Estimated by a model fitted to DFT

Crystal	Functional	Remark	Result
Fe(110) deposited on rock salt-type BaO(001)	estimated r2SCAN+rVV10	this method failed a lab check: a work of adhesion's change between two substrates	ideal work of separation (W_sep) 0.92 J m⁻²
fcc Pt(111)/tetragonal InGaAs2(001) [zincblende (100)] stack	estimated r2SCAN+rVV10	this method failed a lab check: work of separation	separation work 2.43 J m⁻²
F-43m AlP(110) on I-42d CuGaSe2(110)	estimated r2SCAN+rVV10	-	separation work 1.71 J m⁻²
hexagonal Tc(10-10)/cubic Laves phase HfMo2(110) stack	estimated r2SCAN+rVV10	-	separation work 5.11 J m⁻²